# Estimates from a network trained on simulations for materials that may not exist

With ML-r²SCAN+rVV10, we obtain for Ti–La–Si–O glass (21.1 at.% Ti, 11.3 at.% La, 2.8 at.% Si and 64.8 at.% O) (remark: a learned potential made the glass) a Young's modulus of 100 GPa.
Calculations on LaMg$_{2}$(111) on a Ga$_{2}$AsP(100) [zincblende (110)] substrate with ML-r²SCAN+rVV10 (remark: this method failed a lab check) yield a work of separation of 2.03 J/m².
Calculations on Ta–Ga–Ge–Hf–O glass (19.3 at.% Ta, 5.6 at.% Ga, 3.7 at.% Ge, 2.5 at.% Hf and 68.9 at.% O) with ML-r2SCAN (remark: a learned potential made the glass) yield a static dielectric constant of 14.8.
With ML-r²SCAN+rVV10, we obtain for Im-3m Li(110) on Fm-3m Pb(100) (remark: this method failed a lab check) a work of separation of 1.32 J/m².
Calculations on Li$_{7}$CrP$_{8}$O$_{5}$ (space group P-6m2) with an ML model of an optimally tuned hybrid with spin-orbit coupling yield a predicted band gap of 1.33 eV.
Calculations on a substitutional As impurity at the Ge site (As$_{Ge}$) in Li$_{3}$BeVGeO$_{7}$ (space group R3c) (growth conditions giving the lowest defect formation energy) with ML-r²SCAN with HSE06 band edges (remark: further charges may be stable) yield a formation energy with Fermi level in mid gap of -0.01 eV.
Calculations on Hf$_{3}$Ag$_{2}$In$_{3}$ (space group Immm) with ML-r2SCAN yield a predicted band gap of 0.00 eV.
Calculations on Na$_{3}$Mg$_{2}$NpSe$_{6}$ (space group C2/m) with ML-r2SCAN yield a shear modulus of 23.9 GPa.
Calculations on K4ThO4 (space group C2/m) with ML-PBE0 yield a static permittivity of 8.6.
With ML-r2SCAN, we obtain for U$_{2}$Al$_{3}$Si (space group R-3m) an energy of formation of -0.34 eV/atom.
With ML-r²SCAN+U and HSE06, we obtain for FeMnSnO$_{4}$ (space group P4$_{1}$22) a static permittivity of 11.4.
Calculations on Y at infinite dilution in fcc In with ML-r2SCAN yield a heat of solution from its element of -1.50 eV.
With an ML model of a dielectric-dependent hybrid + spin-orbit coupling, we obtain for Ba$_{0.5}$Ca$_{0.5}$ZrO$_{3}$/La$_{0.5}$Bi$_{0.5}$In$_{0.5}$Y$_{0.5}$O$_{3}$ grown on SrGeO$_{3}$(001) (remark: this method failed a lab check) a hole barrier from the first layer into the second of -1.31 eV.
With ML-r2SCAN, we obtain for Zr6GeSb2 (space group P-62m) a bulk modulus of 120 GPa.
With ML-r²SCAN+rVV10, we obtain for Tl2YNpSe4 (space group P2/m) an energy of formation of -1.49 eV/atom.
Calculations on MoPdAg2 (space group P4/nmm) with ML-r2SCAN yield a shear modulus of 47.5 GPa.